# A fitted model's guesses

With ML-HSE06 with spin–orbit coupling, we obtain for the In0.1875Al0.5Ga0.3125P/GaAsP (56.25% P) heterojunction on a (001) InP substrate (remark: this method failed a lab check) a hole barrier from the first layer into the second of -0.45 eV.
With ML-HSE06 with spin–orbit coupling, we obtain for the Al0.5Ga0.5As0.625P0.375/AlAsP (37.5% P) heterojunction on a (001) AlAs0.3125P0.6875 substrate (remark: this method failed a lab check) a hole barrier from the first layer into the second of 0.29 eV.
Calculations on the In0.125Ga0.875As0.1875Sb0.8125/InP heterojunction on a (001) InP substrate with ML-HSE06 with spin–orbit coupling (remark: this method failed a lab check) yield a hole barrier from the first layer into the second of 1.18 eV.
With ML-HSE06 with spin–orbit coupling, we obtain for the SiSn (12.5% Sn)/Si0.875Ge0.09375Sn0.03125 heterojunction on a (001) Si0.75Ge0.25 substrate (remark: this method failed a lab check) a hole barrier from the first layer into the second of 0.26 eV.
Calculations on the InAlAs (68.75% In)/AlGaSb (12.5% Al) heterojunction on a (110) InP substrate with ML-HSE06 with spin–orbit coupling (remark: this method failed a lab check) yield a hole barrier from the first layer into the second of -0.94 eV.
Calculations on Al0.6875Ga0.3125N/In0.25Ga0.75N on Al0.4375Ga0.5625N(0001) with ML-HSE06 with spin–orbit coupling (remark: this method failed a lab check) yield a hole barrier from the first layer into the second of -0.81 eV.
Calculations on In0.4375Ga0.5625As0.4375Sb0.5625/Ga0.875Al0.125As on GaSb(001) with ML-HSE06 with spin–orbit coupling (remark: this method failed a lab check) yield a hole barrier from the first layer into the second of 0.11 eV.
With ML-HSE06 with spin–orbit coupling, we obtain for the AlAsSb (87.5% Sb)/Al0.5625Ga0.4375As0.4375Sb0.5625 heterojunction on a (001) InAs substrate (remark: this method failed a lab check) a hole barrier from the first layer into the second of -0.12 eV.